# Estimates from a network trained on simulations for possibly hypothetical materials

ML-HSE06 run on a-Si0.76Sc0.24O0.94N0.627 (remark: a learned potential made the glass) finished: estimated gap with tail states = 4.2 eV